A fitted model's guesses for real and hypothetical materials (not first-principles results).

formula	space group	case	method	remark	result
zinc-blende AlSb(100) with a tetragonal MgAs4(100) overlayer	-	-	ML-r2SCAN+rVV10	this method failed a lab check	interfacial work of separation 0.90 J m-2
half-Heusler LiAlGe(110)/cubic GaN(100) junction	-	-	ML-r2SCAN+rVV10 with HSE06 band edges	-	valence-band edge of LiAlGe above that of GaN 2.37 eV
Li2Sr2ZrS5	C2/m	at 300 K	ML-r2SCAN+rVV10	-	κL (isotopically pure) 2.36 W/mK
Ac2BiNF	I-4m2	-	ML-r2SCAN meta-GGA	-	formation energy from the elements -2.15 eV atom⁻¹
IrSnAs	Pmn21	-	ML-r2SCAN meta-GGA	-	average linear thermal expansion coefficient at room temperature 7.8 ×10⁻⁶ K⁻¹
CaPbAc2O6	P21/c	Pb on Ac's site, in the growth that favours it most	ML-r2SCAN with HSE06 band edges	further charges may be stable	midgap formation energy 0.94 eV
crystalline Nb3TaN4/HfO2 gate stack	-	-	ML-r2SCAN meta-GGA	a learned potential made the glass	rigid work of separation 1.89 J m-2
2L-PdS2	-	-	ML-r2SCAN+rVV10	this method failed a lab check	work of adhesion 0.400 J m-2